Surrogate-model predictions

Calculations on Sn (101) (I4₁/amd) covered by Sb (0001) (R3̄m) with ML-r2SCAN+rVV10 yield a work of separation of 0.57 J m⁻².
Calculations on Rb₂PtCl₆ (111) (Fm3̄m) covered by TaON (100) (P2₁/c) with ML-r2SCAN+rVV10 yield a work of separation of 0.28 J m⁻².
With ML-r2SCAN+rVV10, we obtain for Hf (0001) bonded to O-terminated PtCoO₂ (0001) (delafossite type) (remark: this method has passed no lab check, and failed one on pairs that react) a work of separation of 5.91 J m⁻².
Calculations on Fe(110) on LaInO3(010) (orthorhombic perovskite structure) with ML-r2SCAN+rVV10 (remark: this method failed a lab check: a work of adhesion's change between two substrates) yield a work of separation of 2.44 J m⁻².
With ML-r2SCAN+rVV10, we obtain for BaZrN₂ (001) (P4/nmm) covered by MgGeP₂ (001) (I4̄2d) a work of separation of 1.55 J m⁻².
Calculations on NiAl (110) bonded to ZnWO₄ (010) (wolframite type) with ML-r2SCAN+rVV10 (remark: this method failed a lab check: a work of adhesion's change between two substrates) yield a work of separation of 1.05 J m⁻².
With ML-r2SCAN+rVV10, we obtain for SrSe (100) (Fm3̄m) covered by Pd₃S (001) (Cmcm) (remark: this method failed a lab check: work of separation) a work of separation of 1.36 J m⁻².
With ML-r2SCAN+rVV10, we obtain for P63/mmc Mg(0001) on P42/mnm ZnF2(101) (remark: this method failed a lab check: work of separation) a work of separation of 1.91 J m⁻².